Estimates, from a fitted model

# ML-estimated volume per atom [Å³]; ML-estimated thermal conductivity k [W/(m K)]
AsFeCH<sub>6</sub>O<sub>5</sub>F is 9.89 1.21
H26S3Br2N2O26 is 10.15 1.08
Ca4Ga2H22CO20 (P1) is 9.08 1.30
K<sub>2</sub>Ni<sub>2</sub>(SeO<sub>4</sub>)<sub>3</sub> is 14.21 2.71
Ba(AlH)2 is 18.56 4.30
NaSrSbS3 is 25.5 0.87
B<sub>4</sub>EuIrSi<sub>2</sub> is 12.14 10.2
F<sub>4</sub>S<sub>5</sub> is 19.44 1.55
DyGaGe2O7 is 12.33 3.94
ErAl<sub>9</sub>Co<sub>4</sub>Si<sub>6</sub> is 14.64 12.3
LiZrCl6 is 24.6 1.11
V3FeH2O10 is 12.10 2.44
Cs<sub>2</sub>Ho<sub>3</sub>Se<sub>4</sub>I<sub>3</sub> is 35.6 0.85
SbSe2BrF6 is 20.2 0.91
Ge<sub>4</sub>Rh is 17.27 11.7
Gd<sub>4</sub>SiC<sub>2</sub>Br<sub>3</sub> is 23.4 1.92
LaFe<sub>2</sub>CSN<sub>4</sub> is 14.34 4.82
BaHoAl is 32.9 2.80
Na<sub>5</sub>CoS<sub>4</sub> is 22.0 1.95
CoIH<sub>2</sub>O<sub>2</sub> is 14.46 2.04
Tb<sub>3</sub>YbSe<sub>6</sub> is 25.2 1.02
Fe<sub>13</sub>Ti<sub>6</sub>Sn is 13.14 10.4
SrEu<sub>2</sub>NiO<sub>5</sub> is 13.23 3.87
MnSb<sub>2</sub>O<sub>5</sub> is 12.90 3.44
CeCo3Si2 is 14.16 11.9
InH<sub>2</sub>Ta<sub>6</sub>S<sub>4</sub>Br<sub>4</sub>N<sub>2</sub> is 19.15 2.25
FeB<sub>2</sub>S<sub>2</sub>Br<sub>4</sub>N<sub>3</sub> is 22.4 2.36
Ba<sub>6</sub>H<sub>3</sub>F<sub>2</sub> is 30.2 6.8
BaSn(TiO3)3 is 13.06 1.81
Y<sub>2</sub>Sr<sub>3</sub>Cu<sub>2</sub>PtO<sub>10</sub> is 13.31 1.96
Ba<sub>2</sub>CeIrO<sub>6</sub> is 15.01 2.56
Li<sub>2</sub>SnHgSe<sub>4</sub> is 25.7 1.36